Properties predicted by machine learning for possibly hypothetical materials (not calculations)

ML-HSE06 hybrid DFT run on HfZr2N4 [P63/mmc, #194], N vacancy (remark: further charges may be stable) finished: (+/0) thermodynamic transition level above the valence band edge = 1.47 eV
ML-r2SCAN+rVV10 with HSE06 band edges run on Ag2InGaTe4 [I-4, #82], Si on the Ga site (remark: further charges may be stable) finished: (+/0) thermodynamic transition level above the valence band edge = 1.12 eV
ML-HSE06 hybrid DFT run on MgS [R3m], F on S's site (remark: further charges may be stable) finished: (+/0) thermodynamic transition level above the valence band edge = 3.72 eV
ML-r2SCAN with HSE06 band edges run on Zn8Se7Te [F-43m, #216], Al on the Zn site (remark: further charges may be stable) finished: (+/0) thermodynamic transition level above the valence band edge = 2.13 eV
ML-r2SCAN with HSE06 band edges run on NiAl2O4 [Fd-3m], Al on Ni's site (remark: further charges may be stable) finished: (+/0) thermodynamic transition level above the valence band edge = 4.50 eV
ML-HSE06 hybrid DFT run on PtSi3As2 [P1, #1], Te on the As site (remark: further charges may be stable) finished: (+/0) thermodynamic transition level above the valence band edge = 0.73 eV
ML-HSE06 hybrid DFT run on CuAsN4 [C2/m, #12], W on the As site (remark: further charges may be stable) finished: (+/0) thermodynamic transition level above the valence band edge = 1.25 eV
ML-r2SCAN with HSE06 band edges run on Ca2LaNbO6 [R3, #146], Li on the Ca site (remark: further charges may be stable) finished: (+/0) thermodynamic transition level above the valence band edge = 1.02 eV
ML-HSE06 hybrid DFT run on GeB2O4 [Pbcn, #60], B-on-Ge antisite (remark: further charges may be stable) finished: (+/0) thermodynamic transition level above the valence band edge = 2.54 eV
ML-HSE06 hybrid DFT run on BaLuAgS3 [Cmcm, #63], Lu-on-Ba antisite (remark: further charges may be stable) finished: (+/0) thermodynamic transition level above the valence band edge = 2.35 eV
ML-DD-RSH-CAM run on Zr2Fe3TeN5 [P-1, #2], N vacancy (remark: further charges may be stable) finished: (+/0) thermodynamic transition level above the valence band edge = 1.11 eV
ML-r2SCAN+rVV10 with HSE06 band edges run on CdSbAs [I212121, #24], As-on-Cd antisite (remark: further charges may be stable) finished: (+/0) thermodynamic transition level above the valence band edge = 0.57 eV
ML-HSE06 hybrid DFT run on HgZn2Te3 [Cc, #9], Zn-on-Te antisite (remark: further charges may be stable) finished: (+/0) thermodynamic transition level above the valence band edge = 0.66 eV
ML-DD-RSH-CAM run on KAgCdS2 [P2/c, #13], H interstitial defect (remark: further charges may be stable) finished: (+/0) thermodynamic transition level above the valence band edge = 2.42 eV
ML-r2SCAN with HSE06 band edges run on Cu2NF [I41/amd, #141], S on the N site (remark: further charges may be stable) finished: (+/0) thermodynamic transition level above the valence band edge = 1.48 eV
ML-DD-RSH-CAM run on AuInSe2 [I-42m], interstitial Se (remark: further charges may be stable) finished: (+/0) thermodynamic transition level above the valence band edge = 0.53 eV
ML-r2SCAN with HSE06 band edges run on ScAlTeO6 [P-31c, #163], Ce on the Sc site (remark: further charges may be stable) finished: (+/0) thermodynamic transition level above the valence band edge = 3.27 eV
ML-r2SCAN with HSE06 band edges run on orthorhombic CaBi2Ta2O9, W on the Ta site (remark: further charges may be stable) finished: (+/0) thermodynamic transition level above the valence band edge = 3.27 eV
ML-r2SCAN with HSE06 band edges run on C9H6O [P212121, #19], C self-interstitial (remark: further charges may be stable) finished: (+/0) thermodynamic transition level above the valence band edge = 1.07 eV
ML-r2SCAN with HSE06 band edges run on SrY2O4 [Cmcm, #63], N on the O site (remark: further charges may be stable) finished: (+/0) thermodynamic transition level above the valence band edge = 1.02 eV
ML-HSE06 hybrid DFT run on BaMgBiF [P4/nmm], V on Mg's site (remark: further charges may be stable) finished: (+/0) thermodynamic transition level above the valence band edge = 0.30 eV
ML-r2SCAN+rVV10 with HSE06 band edges run on Ag3VSe3S [R3m], F on Se's site (remark: further charges may be stable) finished: (+/0) thermodynamic transition level above the valence band edge = 0.31 eV
ML-r2SCAN with HSE06 band edges run on Ba2SrGa2As4 [C2/m], As vacancy (remark: further charges may be stable) finished: (+/0) thermodynamic transition level above the valence band edge = 0.51 eV
ML-HSE06 hybrid DFT run on Cu2InAlS4 [I-42m, #121], Sn on the In site (remark: further charges may be stable) finished: (+/0) thermodynamic transition level above the valence band edge = 1.09 eV